formula; space group; method; estimated band gap [eV]
Ir4Ga13; C2/m, monoclinic; ML-r2SCAN; 0.00